Estimates for ideal, clean interfaces

crystal	theory	work of separation W_sep [J m-2]
Cmcm TaB(111) on C2/m TaTe2(20-1)	surrogate r2SCAN+rVV10	1.2